Approximate values: calculated results with some random noise added.

The table lists the approximate r²SCAN (0/+) defect level above the top of the valence band for a complex of a substitutional La impurity at the Al site and a substitutional Ga impurity at the Al site (La$_{\mathrm{Al}}$–Ga$_{\mathrm{Al}}$) in sapphire (alumina) as about 0.22 eV.
What does approximate r²SCAN give for the (-/0) defect level above the top of the valence band of a complex of the Si vacancy and a substitutional vanadium impurity at the Si site in 4H-silicon carbide (remark: vanadium_Si–v_Si(0) can rearrange into a lower defect; vanadium_Si–v_Si can rearrange into a lower defect)? about 0.66 eV.
The table lists the approximate HSE06 (2-/-) defect level above the top of the valence band for a complex of a substitutional N impurity at the O site and a substitutional F impurity at the O site (N$_{\mathrm{O}}$–F$_{\mathrm{O}}$) in ordered Hf$_{0.5}$Zr$_{0.5}$O$_{2}$ (Pc, no. 7, alloy with ordered site occupancy) as about 5.74 eV.
The approximate HSE06 number for the (0/+) defect level above the top of the valence band of a complex of N in an interstitial position and a substitutional P impurity at the Si site (N$_{\mathrm{i}}$–P$_{\mathrm{Si}}$) in 4H-silicon carbide is about 1.97 eV.
Estimated (3-/2-) defect level above the top of the valence band for F on O's site next to a vacancy of Ge in rutile GeO2 (P42/mnm) (remark: F_O–v_Ge can rearrange into a lower defect) (approximate r²SCAN): about 1.0 eV.
For reference, the approximate r²SCAN (2-/+) defect level above the top of the valence band for a complex of the Y vacancy and a substitutional F impurity at the O site (V$_{\mathrm{Y}}$–F$_{\mathrm{O}}$) in cubic yttrium oxide (Ia-3, no. 206) (remark: the host may rearrange around F_O–v_Y(+1)) is 0.94 eV.
Applied to a complex of a substitutional Zr impurity at the Y site and a substitutional Ge impurity at the Y site (Zr$_{\mathrm{Y}}$–Ge$_{\mathrm{Y}}$) in cubic yttrium oxide (Ia-3, no. 206), approximate PBE0 gives the (-/0) defect level above the top of the valence band as 5.2 eV.
Note on a complex of Cu in an interstitial position and a substitutional Hf impurity at the Si site (Cu$_{\mathrm{i}}$–Hf$_{\mathrm{Si}}$) in alpha-quartz silica: (+/2+) defect level above the top of the valence band with approximate HSE06 is 1.68 eV.
Approximate HSE06 (0/+) defect level above the top of the valence band for Ge vacancy in zinc-blende SiGe (F-43m, an ordered alloy) (remark: v_Ge(+1) can rearrange into a lower defect; v_Ge(0) can rearrange into a lower defect; at or just beyond a band edge in HSE06): -0.2 eV.
The approximate r²SCAN functional places the (-/0) defect level above the top of the valence band for a substitutional Sc impurity at the Zr site (Sc$_{\mathrm{Zr}}$) in monoclinic zirconia (P2$_{1}$/c, no. 14) at -0.76 eV.
Method: approximate r²SCAN; property: (+/2+) defect level above the top of the valence band; structure: a complex of a substitutional W impurity at the Hf site and a substitutional Al impurity at the Hf site (W$_{\mathrm{Hf}}$–Al$_{\mathrm{Hf}}$) in ordered Hf$_{0.5}$Zr$_{0.5}$O$_{2}$ (Pc, no. 7, alloy with ordered site occupancy); value: 0.17 eV.
Using approximate PBE0, we find that the (+/2+) defect level above the top of the valence band for N on O's site next to interstitial Cu in alpha-quartz SiO2 (P3221) is about 0.99 eV.
